{"formula": "InBF4", "sg": "Pnma", "xc": "ML-r2SCAN", "electron band mass [mₑ]": 0.81}
{"formula": "Al1 Ga12 O48 Sc8 Y11", "sg": "Pbcm, No. 57", "xc": "ML-r2SCAN", "electron band mass [mₑ]": 0.73}
{"formula": "P4/nmm ZrSiSe(001) contact on Fm-3m MgSe(100)", "xc": "ML-r2SCAN+rVV10 with HSE06 band edges", "remark": "this method failed a lab check", "ΦBn [eV]": 1.96}
{"formula": "As2 B1 Ga1", "sg": "Pmc21, No. 26", "xc": "ML-r2SCAN", "E_f [eV per atom]": -0.14}
{"formula": "non-crystalline (SiO2)0.83(Al2O3)0.064(B2O3)0.058(Y2O3)0.047", "xc": "ML-r2SCAN+rVV10", "remark": "a learned potential made the glass", "tensile modulus [GPa]": 65}
{"formula": "Ac6 Fe1 K1 Li3 O12", "sg": "C2/c, No. 15", "xc": "ML-r2SCAN+U", "B0 [GPa]": 100}
{"formula": "Ca2Si3S", "sg": "R-3m", "xc": "ML-HSE06", "optical permittivity ε_opt": 8.9}
{"formula": "Ba2 Bi4 Sn1", "sg": "I4/mmm, No. 139", "xc": "ML-r2SCAN+rVV10", "estimated band-gap energy [eV]": 0.00}
{"formula": "Tl(0001) in contact with NiSi(111)", "xc": "ML-r2SCAN+rVV10", "remark": "this method failed a lab check", "ideal work of separation [J/m2]": 1.47}
{"formula": "Ba1 Ir1 La1 Sr2", "sg": "P4/mmm, No. 123", "xc": "ML-r2SCAN", "modulus of rigidity [GPa]": 14.8}
{"formula": "InAs/ZnTe0.875Se0.125 on GaSb(001)", "xc": "ML-HSE06 + SOC", "remark": "this method failed a lab check", "conduction band offset (second layer relative to the first layer) [eV]": 1.39}
{"formula": "Cl1 K1 O2 Te1", "sg": "C222, No. 21", "xc": "ML-HSE06", "estimated band-gap energy [eV]": 4.26}
{"formula": "C7H7NO2(102) surface", "sg": "P21, No. 4", "xc": "ML-RPBE", "energy of chlorine adsorption with the revised Perdew–Burke–Ernzerhof (RPBE) functional [eV]": 0.17}
{"formula": "non-crystalline Si0.53B0.34Ge0.13O0.732N0.732", "xc": "ML-r2SCAN with HSE06's shift", "remark": "a learned potential made the glass; this method failed a lab check", "estimated E_Tauc [eV]": 4.54}
{"formula": "Mg1 Se5 Zn4", "sg": "I-4, No. 82", "xc": "ML-r2SCAN", "remark": "without LO-TO splitting", "top zone-centre optical mode [cm⁻¹]": 288}
{"formula": "MnCuAl2", "sg": "Cmme", "xc": "ML-r2SCAN+rVV10", "E_f [eV per atom]": -0.23}